Estimates, from a fitted model

The ML-estimated a-axis length of EuTi₃ intermetallic (R3̄m, #166) is usually quoted as 5.255 Å. The ML-estimated a-axis length of MnNi(CoO₂)₄ (Fd3̄m, #227) is usually quoted as 8.09 Å. The ML-estimated a-axis length of the cobalt iron oxide Co₀.₅₂Fe₂.₄₈O₄ (Fd3̄m, #227) is usually quoted as 7.89 Å. The ML-estimated a-axis length of Pt0.52Re0.48 (P63/mmc) is usually quoted as 2.845 Å.